an In0.5625Ga0.4375As0.3125P0.6875/In0.9375Ga0.0625As heterostructure on GaAs(001) was studied in ML-HSE06 + spin-orbit coupling (remark: this method failed a lab check), where its electron barrier from the first layer into the second equals -0.55 eV.
a ZnTe/In0.5625Al0.4375As heterostructure on ZnTe(001) was studied in ML-HSE06 + spin-orbit coupling (remark: this method failed a lab check), where its electron barrier from the first layer into the second equals -1.01 eV.
Within ML-HSE06 + spin-orbit coupling, an Al0.625Ga0.375As0.5625P0.4375/GaAs0.5625P0.4375 heterostructure on GaP(001) (remark: this method failed a lab check) is found to have an electron barrier from the first layer into the second of 0.36 eV.
a Zn0.875Mg0.125S0.0625Se0.9375/In0.5Ga0.5P heterostructure on GaAs(001) was studied in ML-HSE06 + spin-orbit coupling (remark: this method failed a lab check), where its electron barrier from the first layer into the second equals 0.01 eV.
In0.0625Al0.9375P/In0.125Al0.5625Ga0.3125As0.4375Sb0.5625 on GaAs(001) was studied in ML-HSE06 + spin-orbit coupling (remark: this method failed a lab check), where its electron barrier from the first layer into the second equals 0.45 eV.
Within ML-HSE06 + spin-orbit coupling, an In0.25Al0.5625Ga0.1875As/In0.75Al0.25As0.25P0.75 heterostructure on InP(001) (remark: this method failed a lab check) is found to have an electron barrier from the first layer into the second of -0.14 eV.
an In0.1875Ga0.8125N/Al0.75Ga0.25N heterostructure on Al0.25Ga0.75N(0001) was studied in ML-HSE06 + spin-orbit coupling (remark: this method failed a lab check), where its electron barrier from the first layer into the second equals 1.47 eV.
Within ML-HSE06 + spin-orbit coupling, an AlP/Al0.125Ga0.875P heterostructure on GaAs0.125P0.875(001) (remark: this method failed a lab check) is found to have an electron barrier from the first layer into the second of 0.51 eV.
a Si0.625Ge0.375/GaAs0.3125P0.4375Sb0.25 heterostructure on In0.625Al0.375As(001) was studied in ML-HSE06 + spin-orbit coupling (remark: this method failed a lab check), where its electron barrier from the first layer into the second equals 0.53 eV.
an In0.1875Al0.75Ga0.0625P/In0.0625Al0.4375Ga0.5As0.5P0.5 heterostructure on GaAs(110) was studied in ML-HSE06 + spin-orbit coupling (remark: this method failed a lab check), where its electron barrier from the first layer into the second equals 0.26 eV.
Within ML-HSE06 + spin-orbit coupling, Al0.0625Ga0.9375As/In0.1875Al0.3125Ga0.5Sb on GaAs(001) (remark: this method failed a lab check) is found to have an electron barrier from the first layer into the second of 0.05 eV.
Within ML-HSE06 + spin-orbit coupling, an Al0.75Ga0.25N/In0.125Al0.5Ga0.375N heterostructure on AlN(0001) (remark: this method failed a lab check) is found to have an electron barrier from the first layer into the second of -0.87 eV.
Within ML-HSE06 + spin-orbit coupling, an In0.0625Al0.9375As0.3125P0.6875/AlP heterostructure on InP(001) (remark: this method failed a lab check) is found to have an electron barrier from the first layer into the second of -0.13 eV.
an Al0.8125Ga0.1875P/GaAs0.125P0.875 heterostructure on GaP(110) was studied in ML-HSE06 + spin-orbit coupling (remark: this method failed a lab check), where its electron barrier from the first layer into the second equals 0.47 eV.
Within ML-HSE06 + spin-orbit coupling, an In0.25Ga0.75As/In0.3125Al0.6875As0.8125P0.1875 heterostructure on GaAs(001) (remark: this method failed a lab check) is found to have an electron barrier from the first layer into the second of 0.43 eV.
an In0.8125Al0.1875As0.125P0.875/In0.4375Al0.1875Ga0.375As0.6875Sb0.3125 heterostructure on InP(001) was studied in ML-HSE06 + spin-orbit coupling (remark: this method failed a lab check), where its electron barrier from the first layer into the second equals -0.15 eV.
an In0.25Al0.4375Ga0.3125N/In0.0625Al0.3125Ga0.625N heterostructure on GaN(0001) was studied in ML-HSE06 + spin-orbit coupling (remark: this method failed a lab check), where its electron barrier from the first layer into the second equals 0.39 eV.
Within ML-HSE06 + spin-orbit coupling, GaAs0.3125Sb0.6875/MgSe on Cd0.125Mg0.875Se(110) (remark: this method failed a lab check) is found to have an electron barrier from the first layer into the second of 0.43 eV.
an In0.125Ga0.875As0.625Sb0.375/Al0.125Ga0.875As0.9375P0.0625 heterostructure on Si0.25Ge0.75(001) was studied in ML-HSE06 + spin-orbit coupling (remark: this method failed a lab check), where its electron barrier from the first layer into the second equals 0.08 eV.
Within ML-HSE06 + spin-orbit coupling, an AlP/GaP0.125Sb0.875 heterostructure on GaSb(110) (remark: this method failed a lab check) is found to have an electron barrier from the first layer into the second of 0.44 eV.
Within ML-HSE06 + spin-orbit coupling, an Al0.8125Ga0.1875P/In0.0625Al0.9375As heterostructure on AlAs0.125P0.875(001) (remark: this method failed a lab check) is found to have an electron barrier from the first layer into the second of 0.06 eV.
an InAs0.625P0.375/In0.25Al0.75As0.875P0.125 heterostructure on InAs(001) was studied in ML-HSE06 + spin-orbit coupling (remark: this method failed a lab check), where its electron barrier from the first layer into the second equals 0.75 eV.
Within ML-HSE06 + spin-orbit coupling, an In0.3125Ga0.6875As/Hg0.5625Cd0.4375S heterostructure on GaAs(001) (remark: this method failed a lab check) is found to have an electron barrier from the first layer into the second of -0.75 eV.
an In0.25Al0.1875Ga0.5625N/In0.3125Al0.4375Ga0.25N heterostructure on ZnO(10−10) was studied in ML-HSE06 + spin-orbit coupling (remark: this method failed a lab check), where its electron barrier from the first layer into the second equals 0.04 eV.